compound  space group  case  functional  remark  E_form (EF at midgap) [eV]
Lu4C3  I-43d  beryllium at an interstitial site (Be_i), in the growth that favours it most  ML-r2SCAN with HSE06 band edges  further charges may be stable  2.85